Values estimated by a neural network for possibly hypothetical materials (not first-principles results):

crystal  symmetry  theory  result
Y2Zn17  P63/mmc  ML-DFT-r2SCAN  wavelength (dip in reflectance) 616 nm
monoclinic silver indium molybdate (AgInMo2O8)  P2/c  ML-DFT-r2SCAN  universal anisotropy index 1.36